Surrogate-model predictions

The Be–Li complex (Be_{Al}–Li_{Al}) in theta-Al2O3 was studied in ML-estimated hybrid DFT (HSE06) (remark: shallow levels aren't counted), where its (-1/-2) CTL above the VBM equals 1.74 eV.
Within ML-hybrid DFT (HSE06), the Lu–Zn complex (Lu_{Si}–Zn_{Si}) in diamond cubic Si (remark: shallow levels aren't counted) is found to have a (0/-1) CTL above the VBM of 0.53 eV.
The F–F complex (F_{C}–F_{C}) in 4H-SiC (P63mc, no. 186) was studied in estimated hybrid DFT (HSE06) (remark: shallow levels aren't counted), where its (+4/+2) CTL above the VBM equals 0.7 eV.
The Sr–Ni complex (Sr_{Si}–Ni_{i}) in hafnon (HfSiO4) was studied in ML-hybrid DFT (HSE06) (remark: shallow levels aren't counted), where its (+1/0) CTL above the VBM equals 1.87 eV.
The Ge–Mn complex (Ge_{Al}–Mn_{Al}) in w-AlN was studied in estimated hybrid DFT (HSE06) (remark: shallow levels aren't counted), where its (0/-2) CTL above the VBM equals 5.15 eV.
The Cu–Cu complex (Cu_{Si}–Cu_{i}) in α-quartz SiO2 was studied in ML-hybrid DFT (HSE06) (remark: shallow levels aren't counted), where its (+1/0) CTL above the VBM equals 1.91 eV.
Within ML-estimated hybrid DFT (HSE06), the vacancy–Mn complex (V_{O}–Mn_{i}) in baddeleyite-type HfO2 (remark: shallow levels aren't counted) is found to have a (+3/+2) CTL above the VBM of 2.77 eV.